Estimates, from a fitted model

Columns: ML-estimated unit-cell parameter a [Å]; ML-estimated incompressibility [GPa]; ML-estimated shear modulus [gigapascals]; ML-estimated enthalpy of formation ΔH_f [eV/atom]
Co$_{2}$SO$_{6}$ (P4$_{2}$/mnm) 5.25, 104, 47.4, -1.33
CeGe3PdY (P63/mmc, no. 194) 5.16, 88, 42.3, -0.92
CuVS$_{2}$ (P6$_{3}$/mmc) 3.55, 95, 45.4, -0.84
Rb$_{3}$ZrF$_{7}$ (P4/mbm) 8.7, 26.8, 14.2, -3.54
Li$_{2}$CaV$_{2}$O$_{7}$ (P$\bar{4}$2$_{1}$m) 8.1, 53, 28.0, -2.66
HoGa$_{3.66}$Cu$_{8.34}$ (I4/mmm) 8.1, 122, 54, -0.23
Ba$_{3}$Pb$_{3}$Te$_{7}$ (P6$_{3}$mc) 6.22, 29.2, 15.5, -1.10
AgIn5O8 (Fd-3m) 9.9, 158, 49.1, -1.70